These calculated values have been blurred a little, so none is exact.

The table lists the approximate HSE06 hybrid DFT shift in the band lineup of Ge with respect to Si for interstitial O at the Ge/Si(001) interface (1.69×10¹⁴ atoms/cm²) (remark: a nearly equal site gives another shift) as about 0.1 eV.
For Ar(i) migration in bixbyite Sc2O3 (q = 0), the migration barrier in all three dimensions expected from approximate HSE06 hybrid DFT is about 2.4 eV.
The entry for Ir(111)/GaS monolayer records the approximate r²SCAN+rVV10 ideal work of separation (unrelaxed) as 1.2 J m⁻².
For the As-on-Si defect in atomic layer 1 (site 1, next to 4 Si atoms) of the Si/amorphous Y0.33Si0.67 junction, sample 4, approximate r²SCAN (VASP, relaxed, force limit: 0.01) gives the electron Schottky barrier shift ΔφBn as about -0.24 eV.
Density functional theory with approximate r2SCAN meta-GGA puts the metastable trap level Et − Ev (2+/+) for V(As)-Si(Ga) in zinc blende GaAs (No. 216) (remark: Si_Ga–v_As can rearrange into a lower defect) at about 0.31 eV.
With exchange and correlation described by approximate dielectric-dependent hybrid + spin-orbit coupling, the conduction band offset Ec(Ba0.5Pb0.5Zr0.5Sn0.5O3) − Ec(BaZrO3) for BaZrO3/Ba0.5Pb0.5Zr0.5Sn0.5O3 on BaZrO3(001) (remark: this method failed a lab check: barrier for electrons) is about -0.14 eV.
In the case of V(Zn)-mediated Mg(Zn) diffusion in wurtzite ZnO (q = -2), the migration barrier within the (0 0 1) plane from approximate r2SCAN meta-GGA is about 0.81 eV.
The approximate HSE06 hybrid DFT value of the complex binding energy (neutral pair from neutral constituents, isolated defects minus complex) for Ga(As)-Ga(As) in zinc blende GaAs (No. 216) is about 0.7 eV.
The approximate r²SCAN+rVV10 with HSE06 band edges number for the conduction band offset Ec(InSe) − Ec(Bi2Se3) of rhombohedral InSe(0001)/rhombohedral Bi2Se3(0001) is 0.87 eV.
In the approximate r²SCAN+rVV10 with HSE06 band edges description of a hexagonal AlB2(0001) contact on trigonal AlAsO4(0001) (remark: this method failed a lab check: a barrier's change between two metals on one substrate), the hole Schottky barrier is about 5.3 eV.
For P4/nbm BaAl2Te4(100) on P63mc CdSe(10-10), the valence band offset Ev(BaAl2Te4) − Ev(CdSe) expected from approximate r²SCAN+rVV10 with HSE06 band edges is -0.2 eV.
If you need the lowest energy found at a separation of 4.5 Å relative to the nearest-neighbor pair (charge state +2) for Ge(Y)-F(O) in bixbyite Y2O3, approximate r2SCAN meta-GGA gives 0.74 eV.
With the approximate HSE06 hybrid DFT functional, the complex binding energy (neutral pair from neutral constituents, isolated defects minus complex) for Sn(Ga)-Sn(Ga) in InGaZnO4 (indium gallium zinc oxide) (No. 10, long-range-ordered alloy) works out to -0.59 eV.
